These calculated values have been blurred a little, so none is exact

Formula, Space group, Case, Method, Remark, Result
diamond cubic Si, -, Ge_Si-S_Si complex, approximate HSE06, -, binding energy for Ge_Si(0) + S_Si(+1) → Ge_Si–S_Si(+1) 0.12 eV
zinc-blende GaP, -, nearest-neighbor pair of nitrogen in place of one phosphorus atom and cadmium substituting for gallium, approximate HSE06, -, charge-neutral pair binding energy 0.36 eV
beta-Si3N4, -, Al_Si-Si_N complex, approximate HSE06, -, "energy lowering upon pairing, Al_Si(-1) + Si_N(+1) → Al_Si–Si_N(0) -0.32 eV"
WSe2, P63/mmc, "migration of interstitial Mn, bulk 2H, charge +2, unpaired electrons: 5", approximate r2SCAN, -, migration barrier (within the (0 0 1) plane) 0.78 eV
ferroelectric orthorhombic HfO2, -, complex of a Ta atom occupying a Hf site and Y at a Hf site, approximate HSE06, -, neutral-state association energy 3.79 eV
zinc-blende InP, F-43m, vacancy left by a missing P atom as a nearest neighbour of Zn on the In sublattice, approximate HSE06, -, complex binding energy for total charge 0 0.9 eV
"Hf0.5Zr0.5O2 in hafnia's polar orthorhombic form, with Hf and Zr in alternate (001) planes", -, complex of Ga replacing a Hf atom and Ta at a Hf site, approximate HSE06, some electrons of Ga_Hf–Ta_Hf(-5) may be the host's own; Ga_Hf–Ta_Hf(-5) may not be converged; the host may rearrange around Ga_Hf–Ta_Hf(-5); some electrons of Ta_Hf(-3) may be the host's own, binding energy of the complex formed via Ga_Hf(-2) + Ta_Hf(-3) → Ga_Hf–Ta_Hf(-5) -0.11 eV
SiC, P63mc, "Cr migration by the interstitial mechanism, 4H, charge +1, unpaired electrons: 1", approximate r2SCAN, "If the spin changes on the way, to 3 unpaired electrons, the barrier in r2SCAN could be as low as 3.01 eV; If the spin changes on the way, to 3 unpaired electrons, the barrier in HSE06 could be as low as 3.01 eV; If the spin changes on the way, to 5 unpaired electrons, the barrier in r2SCAN in the smaller cell could be as low as 3.12 eV", migration barrier (within the (0 0 1) plane) 3.7 eV
diamond (C), -, complex of S occupying one C site and S at a site normally held by C at nearest-neighbour separation, approximate HSE06, -, ε(-1/-2) referenced to the valence band edge 4.37 eV
TiN, Fm-3m, "B(i), rock-salt", approximate r2SCAN, -, migration barrier (in all three dimensions) 0.56 eV
zinc-blende GaAs, -, complex of a vacancy left by a missing As atom and the N-on-As substitution at nearest-neighbour separation, approximate HSE06, N_As–v_As(-3) can rearrange into a lower defect; N_As–v_As can rearrange into a lower defect; at or just beyond a band edge in HSE06, transition level above valence band (-1/-3) 1.45 eV
HfSiO4, I41/amd, complex of a N_O substitution and substitutional N on the O sublattice, approximate HSE06, -, reaction energy gain for N_O(0) + N_O(0) → N_O–N_O(0) 1.58 eV
LaAlO3, R-3c, "interstitial Pd diffusion, rhombohedral, charge +2", approximate HSE06, -, activation energy for migration (in all three dimensions) 3.24 eV
SnO, -, "+3 state of the W interstitial, tetragonal, unpaired electrons: 1", approximate r2SCAN, "r2SCAN's barrier changed by +0.41 eV from the smaller supercell to the larger, so it may not be converged in the cell's size", diffusion barrier (within the (0 0 1) plane) 2.3 eV
monoclinic ZrO2, -, Ga on the Zr sublattice paired with one C atom in place of a host O atom at nearest-neighbour distance, approximate HSE06, -, transition level above valence band (+3/+2) 2.99 eV
wurtzite GaN, P63mc, first-neighbour pair formed by substitutional Mg on the Ga site and P at a site normally held by N, approximate HSE06, Mg_Ga–P_N can rearrange into a lower defect, neutral binding energy 0.74 eV